Approximate values: calculated results with some random noise added.

If approximate r²SCAN is used for a Sb–Zn defect pair (Sb$_{Sn}$–Zn$_{Sn}$) in rutile O$_{2}$Sn, the resulting binding energy (positive if they attract) (Sb_Sn(+1) + Zn_Sn(-2) → Sb_Sn–Zn_Sn(-1)) is about 0.97 eV.
Estimated binding energy (positive if they attract) (Fermi level at the conduction band's bottom) for a Ti–Zn defect pair (Ti$_{Al}$–Zn$_{Al}$) in corundum (Al$_{2}$O$_{3}$) (approximate HSE): about -0.84 eV.
The binding energy (positive if they attract) (Mg_Al(0) + v_Al(+2) → Mg_Al–v_Al(+2)) that approximate HSE assigns to a Mg–vacancy defect pair (Mg$_{Al}$–Vac$_{Al}$) in rhombohedral AlLaO$_{3}$ (remark: the host may rearrange around Mg_Al–v_Al(+2); the host may rearrange around v_Al(+2); a lower state of v_Al(+2) may be missing) is about 0.61 eV.
Turning to a Zr–Li defect pair (Zr$_{Hf}$–Li$_{i}$) in monoclinic HfO$_{2}$ (remark: some electrons of Zr_Hf–Li_i(-1) may be the host's own; some electrons of Li_i(-1) may be the host's own), the approximate r²SCAN binding energy (positive if they attract) (Zr_Hf(0) + Li_i(-1) → Zr_Hf–Li_i(-1)) amounts to about -0.1 eV.
As for a Mg–Si defect pair (Mg$_{Hf}$–Si$_{Hf}$) in ferroelectric orthorhombic HfO$_{2}$, the binding energy (positive if they attract) (Mg_Hf(-2) + Si_Hf(-1) → Mg_Hf–Si_Hf(-3)) with approximate PBE0 comes out at about 0.19 eV.
For a Ti–vacancy defect pair (Ti$_{Si}$–Vac$_{Si}$) in β-N$_{4}$Si$_{3}$ (remark: the host may rearrange around Ti_Si–v_Si(-2); Ti_Si–v_Si can rearrange into a lower defect; v_Si can rearrange into a lower defect), the binding energy (positive if they attract) (Ti_Si(0) + v_Si(-2) → Ti_Si–v_Si(-2)) at the approximate HSE level of theory is 0.93 eV.
